Learned estimates of DFT results for real and hypothetical materials

At the ML-HSE06 level, the (110) surface of KBaUO4 (I4mm) (from the bulk band edges) shows an IP of 4.93 eV.
At the ML-HSE06 level, Tm2CrS4 (Pca2_1) shows a clamped-ion dielectric permittivity ε(∞) of 7.26.
According to ML-r2SCAN, a dilute Si dopant in fcc Pd has a solution energy relative to the elemental solute of -1.83 eV.
At the ML-r2SCAN+rVV10 level, Cs6SnSe4 (P6_3mc) (remark: without LO-TO splitting) shows a top zone-centre optical mode of 166 cm^-1.